Cs1 Cu1 Mo1 Ru3 Te10 [I222], at 300 K by ML-r2SCAN -> isotopically pure lattice thermal conductivity 1.10 W/(m K)
As4 Ga4 Hg1 S1 [I-4], temperature: 300 by ML-r2SCAN -> mean lattice thermal conductivity with one isotope of each element at 300 K by the Boltzmann equation in r2SCAN 4.2 W/(m K)
Bi3 Cl4 La1 O4 [P21], at 300 K by ML-r2SCAN -> isotopically pure lattice thermal conductivity 1.79 W/(m K)
In2 Se1 Te1 [P-6m2] by ML-r2SCAN+rVV10 -> mean lattice thermal conductivity with one isotope of each element at 300 K by the Boltzmann equation in r2SCAN 5.5 W/(m K)